Estimates, from a fitted model

compound | ML-estimated melting point [K]
Tl2Sn4HCl11 468
LiSCN 554
Rh3In2Te2 1273
P21/c Mg3SO6 1609
KP4N7 1392
Rb3CdBr5 812
La4Y5PS16 1677
KReS4 865
AuRh2 1692
SGe2H6 291
CaAl 1167
CuPd2 1484
CuSe5 542
RbCd4In5Se12 1116
LuNiSi2 1710
InMnTe4Y 1216
C2/m Sr2SO5 1553
TmP 2935
I-42m ZnInGaTe4 1101
P-62m GdIrZn 1524
Lu2Rh7 2003
CoInAlTe4 1092
Mn2SbCl13 399
Cs3TbI6 992
Cs3Te2F11 673
PCl5 252
CO4 206
YSb0.7392Ir0.2208 2129
Y2Se5O13 910
Na2ZrN2 1565
Ho2Te3 1831
Dy2Sc3Cl15 966